Calculated results with some random noise added

With approximate HSE06, we obtain for phosphorus at a silicon site next to a fluorine atom at an interstitial site in 4H-SiC a binding energy when E_F lies at mid-gap of 0.42 eV.
With approximate HSE06, we obtain for a nearest-neighbor pair of Sc on the Hf site and Mg at a Hf site in HfZrO4 (space group Pc) (an ordered alloy) (remark: the host may rearrange around Mg_Hf(0)) a binding energy (positive if they attract) (Mg_Hf(0) + Sc_Hf(-1) → Mg_Hf–Sc_Hf(-1)) of 0.86 eV.
With approximate HSE06, we obtain for Li at a site normally held by Al as a nearest neighbour of the Ti_Al substitutional defect in wurtzite AlN a -1/-2 thermodynamic level below the CBM of 1.18 eV.
With approximate HSE06, we obtain for Mg on Hf's site next to Sc on Hf's site in polar orthorhombic HfO2 (remark: the host may rearrange around Mg_Hf–Sc_Hf(+1); the host may rearrange around Mg_Hf(+1)) a pair binding energy at total charge +1 of 0.06 eV.
With approximate HSE06, we obtain for the Bi_Si-Zn_Si complex in silicon a ε(0/-1) above the valence band maximum of 0.02 eV.
Calculations on Cl at an O site beside C on the O site in α-Al2O3 with approximate HSE06 (remark: C_O–Cl_O(-1) has rearranged away from the named sites) yield a fixed-charge binding energy for C_O(-2) + Cl_O(+1) → C_O–Cl_O(-1) of 1.75 eV.
Calculations on B on Si's site next to N on O's site in sinoite (Si2N2O) with approximate HSE06 yield a binding energy (positive if they attract) (Fermi level at mid-gap) of -1.14 eV.
Calculations on aluminum replacing a silicon atom next to germanium at a silicon site in β-Si3N4 with approximate HSE06 yield an energy gain upon Al_Si(-1) + Ge_Si(0) → Al_Si–Ge_Si(-1) of 0.43 eV.
With approximate r2SCAN, we obtain for Sb(i) [-1] in BN (zinc-blende) a hopping barrier for long-range diffusion (in all three dimensions) of 5.53 eV.
With approximate HSE06, we obtain for N on the O site next to a Ta_Sn substitution in tetragonal rutile SnO2 (remark: N_O–Ta_Sn(+6) may not be converged; the host may rearrange around N_O–Ta_Sn(+6); N_O(+5) can rearrange into a lower defect; N_O(+5) may not be converged; the host may rearrange around N_O(+5)) a complex binding energy with E_F at the valence band's top of -0.39 eV.
With approximate HSE06, we obtain for the Al_Zr substitutional defect and one Ta atom in place of a host Zr atom on neighbouring sites in baddeleyite (ZrO2) a complex binding energy for total charge 0 of 0.31 eV.
With approximate HSE06, we obtain for N at a site normally held by Se and Li on the Zn sublattice on neighbouring sites in zinc-blende ZnSe (space group F-43m) (remark: the host may rearrange around Li_Zn–N_Se(+1)) a binding energy associated with Li_Zn(-1) + N_Se(-1) + 3 h⁺ → Li_Zn–N_Se(+1) of 1.06 eV.